Surrogate-model predictions

Within ML-estimated HSE06, the Sc_Hf-W_Hf complex in o-HfO2 (Pca21) is found to have a binding energy (Fermi level at the host's own trapped hole's level) of -0.02 eV.
Sc in place of one Hf atom next to a Mn interstitial in Hf0.5Zr0.5O2 in hafnia's polar orthorhombic form, with Hf and Zr in alternate (001) planes was studied in estimated HSE06, where its binding energy with pair and constituents neutral equals 3.36 eV.
Within ML-estimated HSE06, the K_In-W_In complex in InGaZnO4 (P2/m) (an ordered alloy) is found to have a binding energy for all-neutral constituents of 5.29 eV.
Substitutional Nb on the C site with an extra Cr atom between lattice sites as its nearest neighbour in 4H-SiC was studied in surrogate HSE06, where its complex binding energy for total charge -1 equals 1.35 eV.
The Ba_Si-C_i pair in silicon was studied in ML-predicted HSE06, where its energy lowering upon pairing, Ba_Si(+1) + C_i(+1) → Ba_Si–C_i(+2) equals 1.42 eV.
Within ML-HSE06, a complex of a vacant Ga site and a Cu atom at an interstitial site in zinc-blende GaSb is found to have a binding energy (positive if they attract) (v_Ga(-3) + Cu_i(+1) → v_Ga–Cu_i(-2)) of 1.15 eV.
A complex of an aluminum atom occupying a silicon site and a hydrogen interstitial in α-quartz SiO2 (P3221) was studied in ML-estimated HSE06, where its energy lowering upon pairing, Al_Si(-1) + H_i(-1) → Al_Si–H_i(-2) equals -0.9 eV.
The 1NN complex of the Nb-on-Zr substitution with the Ga-on-O substitution in monoclinic ZrO2 was studied in ML-predicted HSE06, where its equilibrium binding energy at the host's own trapped hole's level equals -0.51 eV.
P in place of one O atom beside Ge on the Al site in sapphire (Al2O3) was studied in ML-predicted HSE06, where its binding energy of the pair in charge state +1 equals 0.85 eV.
Within estimated HSE06, a single F atom replacing O with a single In atom replacing Mg as its nearest neighbour in rock-salt MgO is found to have a binding energy (positive if they attract) (F_O(+1) + In_Mg(0) → F_O–In_Mg(+1)) of 0.25 eV.
A B_Al substitution next to an extra, interstitial Co atom in wurtzite AlN was studied in surrogate HSE06, where its neutral-state association energy equals 0.98 eV.